Estimated by a model fitted to DFT

At the surrogate r²SCAN+rVV10 level, a film of Rh (001) on zinc blende-type BN (110) (remark: this method failed its lab check) shows a W_sep of 2.5 J/m^2.

At the surrogate r²SCAN+rVV10 level, LiTl (110) on an AgCd2GaS4 (100) substrate (remark: this method failed a lab check: work of separation) shows a W_sep of 1 J/m^2.

At the surrogate r²SCAN+rVV10 level, P4/mmm MnIr(110) on C2/m CoGe(001) shows a W_sep of 4.3 J/m^2.

According to surrogate r²SCAN+rVV10, Cs2TeCl6 (100) on a BaSnF6 (10-10) substrate has a W_sep of 0.3 J/m^2.

At the surrogate r²SCAN+rVV10 level, FePt (100) on a MgAu (110) substrate shows a W_sep of 3.1 J/m^2.

At the surrogate r²SCAN+rVV10 level, Fm-3m CeO2(110) on Fd-3m Ca2Nb2O7(110) shows a W_sep of 1.3 J/m^2.

At the surrogate r²SCAN+rVV10 level, Fd-3m Ge(100) on R-3m RbLuSe2(11-20) shows a W_sep of 0.8 J/m^2.

At the surrogate r²SCAN+rVV10 level, RbErO2 (0001) on a SnSe2 (0001) substrate shows a W_sep of 0.4 J/m^2.

According to surrogate r²SCAN+rVV10, V6C5 (0001) on a CaMg2As2 (0001) substrate (remark: this method failed a lab check: work of separation) has a W_sep of 1.6 J/m^2.

At the surrogate r²SCAN+rVV10 level, Re (10-11) on an YPd3 (111) substrate shows a W_sep of 4.1 J/m^2.

At the surrogate r²SCAN+rVV10 level, KZnF3 (100) on a RbCaF3 (100) substrate shows a W_sep of 0.8 J/m^2.

According to surrogate r²SCAN+rVV10, NbAs (001) on a NbP (001) substrate has a W_sep of 6.4 J/m^2.

According to surrogate r²SCAN+rVV10, Pm-3m ScPt(110) on R-3m RbSmO2(10-11) (remark: this method failed a lab check: work of separation) has a W_sep of 0.9 J/m^2.

According to surrogate r²SCAN+rVV10, Hf (10-10) on an Ir3Si (001) substrate has a W_sep of 6 J/m^2.

At the surrogate r²SCAN+rVV10 level, TbHg (110) on a Cu2SnTe3 (010) substrate shows a W_sep of 1.6 J/m^2.

According to surrogate r²SCAN+rVV10, PdTe (10-11) on a Ga (001) substrate has a W_sep of 1.5 J/m^2.